The following values are all machine-learning estimates of the named functional's results, rather than calculations or measurements. Some random noise has been added.

For CuPd (110) deposited over 8.9 S atoms per square nanometre on HfO2 (101) (tetragonal zirconia structure) (remark: this method failed a lab check: a work of adhesion's change between two substrates), the work of separation after relaxation expected from estimated r2SCAN+rVV10 is 0.7 J m⁻².
Next is a film of Ga (010) on ZrO2 (110) (polar orthorhombic hafnia structure) with O impurities at 1.1e15 cm⁻² at the interface (remark: this method failed a lab check: a work of adhesion's change between two substrates), where estimated r2SCAN+rVV10 puts the film-substrate work of separation (including relaxation, with the impurity remaining on the surface where it is more stable) at about 2.1 J m⁻².
The table lists the estimated r2SCAN+rVV10 relaxed interfacial work of separation for a film of Mg (0001) on Ti2N (111) (anti-rutile structure) with S at a coverage of 1.21 ML at the interface (remark: this method has passed no lab check, and failed one on pairs that react) as 2.5 J m⁻².
Estimated r2SCAN+rVV10 relaxed work of separation (impurity left on the energetically preferred surface) for an interface holding 6.4e14 atoms/cm² of F between Au (111) and TiSi (001) (FeB structure) (remark: this method has passed no lab check, and failed one on pairs that react): 1.1 J m⁻².
With estimated r2SCAN+rVV10, the relaxed film-substrate work of separation for In (101) on SrO (001) (rock salt structure) with an amount of Al equivalent to 0.38 ML trapped beneath the film (remark: this method failed a lab check: a work of adhesion's change between two substrates) is 1.23 J m⁻².
Checked the estimated DFT-r2SCAN relaxed film-substrate work of separation for a layer of Ni (111) on a substrate of Ta-terminated TaN (0001) (ε-TaN structure) with S at a dose of 5.7e14 cm^-2 sandwiched between them (remark: not checked against measurements) and got 2.2 J m⁻².
